Calculated results with some random noise added

approximate r2SCAN run on Si3N4 [P63/m], Au hopping between interstitial positions, β-phase, q = +1 finished: barrier to migration in the [0 0 1] direction = 0.08 eV
approximate r2SCAN run on ZnS [F-43m], Ar migration by the interstitial mechanism, zinc-blende, charge 0 (remark: The lowest form's or the saddle's largest moves, in the smaller cell and then in HSE06, add up to over 0.8 Å, so HSE06's value is less sure) finished: three-dimensional migration energy = 0.26 eV
approximate r2SCAN run on MoS2 [P63/mmc], Ar hopping between interstitial positions, bulk 2H, q = 0 (remark: r2SCAN's barrier changed by -0.35 eV from the smaller supercell to the larger, so it may not be converged in the cell's size) finished: barrier to migration along the (0 0 1) plane = 1.06 eV
approximate HSE06 run on ZnSe, Ni hopping between interstitial positions, q = 0 finished: three-dimensional migration energy = 0.3 eV
approximate r2SCAN run on AlAs, Zn hopping between interstitial positions, q = 0 finished: three-dimensional migration energy = 1.05 eV
approximate r2SCAN run on ZnO, Ti hopping between interstitial positions, q = +4 (remark: In r2SCAN a form with the displaced host atom further from the guest, or the host further rearranged, lies up to 0.5 eV below the lowest compact form) finished: barrier to migration along the (0 0 1) plane = 1.34 eV
approximate HSE06 run on SiC [P63mc], Ga hopping between interstitial positions, 4H, q = +3 finished: barrier to migration along the (0 0 1) plane = 1.69 eV
approximate r2SCAN run on CdTe, Si hopping between interstitial positions, q = +2 finished: three-dimensional migration energy = 0.88 eV
approximate HSE06 run on WS2 [P63/mmc], N hopping between interstitial positions, bulk 2H, q = 0, unpaired electrons: 1 finished: barrier to migration along the (0 0 1) plane = 2.68 eV
approximate r2SCAN run on TiO2 [P42/mnm], Cu migration by the interstitial mechanism, rutile, charge +1 finished: barrier to migration in the [0 0 1] direction = 0.14 eV
approximate HSE06 run on C [Fd-3m], Mg migration by the interstitial mechanism, diamond-cubic, charge +2 finished: three-dimensional migration energy = 2.34 eV
approximate HSE06 run on Ge, V(Ge)-mediated C(Ge) diffusion, q = -2 finished: three-dimensional migration energy = 2.02 eV
approximate r2SCAN run on ZnTe [F-43m], Ar migration by the interstitial mechanism, zinc-blende, charge 0 finished: three-dimensional migration energy = 0.9 eV
approximate r2SCAN run on W, C hopping between interstitial positions finished: three-dimensional migration energy = 2 eV
approximate r2SCAN run on InGaAs2 [P-4m2], H hopping between interstitial positions, ordered zinc-blende, q = +1 finished: barrier to migration in the [0 1 0] direction = 0.64 eV
approximate HSE06 run on In2O3 [Ia-3], Ti migration by the vacancy mechanism, bixbyite, on In's site, paired with a vacancy of In, charge -2 (remark: The lowest form's or the saddle's largest moves, in the smaller cell and then in HSE06, add up to over 0.8 Å, so HSE06's value is less sure) finished: three-dimensional migration energy = 2.38 eV
approximate r2SCAN run on Y3Al5O12 [Ia-3d], N hopping between interstitial positions, garnet, q = -1 finished: barrier to migration in the [1 1 -1] direction = 0.76 eV
approximate r2SCAN run on Sc2O3 [Ia-3], V(O)-mediated Cl(O) diffusion, bixbyite, q = +3 finished: three-dimensional migration energy = 1.8 eV
approximate r2SCAN run on InP, N hopping between interstitial positions, q = 0, unpaired electrons: 1 (remark: In r2SCAN, at the highest saddle, a mostly filled level lies 0.20 eV above the host's conduction edge, so with that method's gap the defect may not hold this charge there) finished: three-dimensional migration energy = 1.33 eV
approximate r2SCAN run on Pt [Fm-3m], Zn migration by the vacancy mechanism, fcc, on Pt's site, paired with a vacancy of Pt finished: three-dimensional migration energy = 0.6 eV
approximate HSE06 run on Al2O3 [C2/m], S hopping between interstitial positions, θ-phase, q = 0 finished: barrier to migration in the [0 1 0] direction = 0.65 eV
approximate r2SCAN run on Ga2O3 [C2/m], N hopping between interstitial positions, β-phase, q = +3 finished: barrier to migration in the [0 1 0] direction = 0.07 eV
approximate r2SCAN run on SnO [P4/nmm], Mn hopping between interstitial positions, tetragonal, q = +2, unpaired electrons: 5 finished: barrier to migration along the (0 0 1) plane = 0.71 eV
approximate r2SCAN run on BN [P63/mmc], Ga migration by the interstitial mechanism, hexagonal, charge +1 finished: barrier to migration along the (0 0 1) plane = 0.01 eV